Properties predicted by machine learning for real and hypothetical materials

tetragonal NiNb2 in P4_2/mnm, #136 by ML-r²SCAN+rVV10 => formation energy -0.16 eV per atom